## orthorhombic YPtGaAg₃ [Cmcm, #63]
ML-r2SCAN results
free-carrier plasma frequency: 4.40 eV

## monoclinic Hg₂GeS₂Br₂ [P2₁/c, #14], (111̄)-oriented surface
ML-r²SCAN+rVV10 results
ionization potential: 6.25 eV

## monoclinic Sm₈Cu₄SiGe₇O₃₂ [Cm, #8]
ML-r2SCAN results
shear modulus G: 54 GPa

## amorphous W33Pd51O16 at 3.486 g/cm³
ML-r²SCAN+rVV10 results
remark: a learned potential made the glass
energy of formation: 0.13 eV atom⁻¹

## monoclinic Cs₂LaYTe₄ [P2/m, #10]
ML-r²SCAN+rVV10 results
effective mass of electrons: 0.53 m_e

## non-crystalline Mg₀.₅₉Ba₀.₂₉Y₀.₁₂O₁.₀₆
ML-r2SCAN results
remark: a learned potential made the glass
static dielectric constant: 13.8

## monoclinic BiCdS₂Br [C2/m, #12]
ML-r2SCAN results
high-frequency relative permittivity: 7.42

## KNbₓSb₁₋ₓO₃ (x = 0.25)/lanthanum scandate heterostructure grown on SrHfO₃(001)
an ML model of a dielectric-dependent hybrid + spin-orbit coupling results
remark: this method failed a lab check
conduction band offset of the second layer with respect to the first layer: 3.88 eV

## non-crystalline Ta₀.₄₉Ti₀.₄₃Zr₀.₀₈O₂.₂₄₅
ML-r2SCAN results
remark: a learned potential made the glass
static dielectric constant: 23.3

## fcc aluminum (110)/cubic lanthanum aluminate (110)
ML-r²SCAN+rVV10 with HSE06 band edges results
remark: this method failed a lab check
electron barrier height: 0.76 eV

## In2ThCl6 [P21/c]
ML-HSE06 results
predicted bandgap: 4.39 eV

## InAs₁₋ₓPₓ (x = 0.25)/AlₓGa₁₋ₓSb (x = 0.375) heterostructure grown on Zn₀.₂₅Cd₀.₇₅Se(001)
ML-HSE06 + spin-orbit coupling results
remark: this method failed a lab check
conduction band offset of the second layer with respect to the first layer: 1.10 eV

## tetragonal K₃Ta₄N₈ [P4̄, #81]
ML-r2SCAN results
electron-phonon resistivity at 300 K: 109 μΩ·cm

## orthorhombic Cs₃RbPu₈Ni₄S₁₆ [Cmcm, #63]
ML-HSE06 results
predicted bandgap: 0.16 eV

## monoclinic ScAlO₃ (scandium aluminate) [C2/m, #12], (201̄)-oriented surface, from the bulk band edges
ML-HSE06 results
ionization potential: 8.53 eV

## monoclinic Lu₂Sc₂Mn₄NiGe₄ [C2, #5], migration of the Ge interstitial, path: the easiest
ML-r²SCAN on a learned potential's paths results
diffusion energy barrier: 0.92 eV

## amorphous Rh88Y12 oxynitride with 34% N
ML-r2SCAN results
remark: a learned potential made the glass
predicted bandgap energy with band tails included: 2.12 eV

## hexagonal PdSi (palladium monosilicide) [P6̄m2, #187], (112̄1)-oriented surface
ML-r2SCAN results
r²SCAN adsorption energy of O: -0.98 eV

## monoclinic ZnYVO₄ [C2/m, #12]
ML-r²SCAN+U results
effective mass of electrons: 6.1 m_e

## cubic Mg₁₅Ni₃Pd₂Pt₂₀Rh₂ [Fm3̄m, #225]
ML-r2SCAN results
free-carrier plasma frequency: 3.55 eV

## tetragonal Sn (tin) [I4₁/amd, #141], dilute solid solution of tantalum
ML-r2SCAN results
solution energy E_sol (elemental solute reference): 2.21 eV

## monoclinic La₂Pr₃Nd₂Pt₈ [P2₁/c, #14]
ML-r2SCAN results
electron-phonon resistivity at 300 K: 47 μΩ·cm

## hexagonal TiFe₂AlC₂ [P6₃/mmc, #194], Fe_Ti + Ti_Fe antisite pair, charge: 0
ML-r2SCAN results
formation energy of a close antisite pair: 1.93 eV

## Al₃Hf/a-HfO₂ interface, with 7 interfacial O atoms per nm²
ML-r2SCAN results
remark: a learned potential made the glass; this method failed a lab check
effective gate work function φm,eff: 3.47 eV

## cubic Au (gold) [Fm3̄m, #225], dilute solid solution of silicon
ML-r2SCAN results
solution energy E_sol (elemental solute reference): 0.98 eV

## monoclinic B₈H₂₀NiO₄As₂S₄ [P2₁/c, #14]
ML-r²SCAN+rVV10 results
effective mass of electrons: 15.7 m_e

## hafnium carbide in contact with silicon (111)
ML-r²SCAN with HSE06 band edges results
remark: this method failed a lab check
electron barrier height: 0.35 eV

## tetragonal CoGaGe [P4/nmm, #129]
ML-r2SCAN results
shear modulus G: 65 GPa

## hexagonal titanium (0001)/α-Zn₂SiO₄ (112̄0)
ML-r²SCAN+rVV10 with HSE06 band edges results
remark: this method failed a lab check
electron barrier height: 0.96 eV

## single-layer bismuth oxychloride/aluminum (111) interface
ML-r²SCAN+rVV10 results
Wad (unrelaxed): 0.26 J/m²

## Sc3CrB7 [Cmcm], (011) surface
ML-r2SCAN results
WF: 4.07 eV

## hexagonal carbon (0001) deposited on cubic lead sulfide (110), fit 2
ML-r²SCAN+rVV10 results
remark: this method failed a lab check
W_sep: 0.28 J/m²